Surrogate-model predictions

formula & space group & system & theory & remark & (-2/0) level relative to the valence band maximum [eV] \\
\hline
o-hafnium dioxide & Pca2$_1$ & Sn-S pair (Sn$_{\mathrm{Hf}}$–S$_{\mathrm{O}}$) & ML-predicted HSE06 & shallow levels aren't counted & 4.7 \\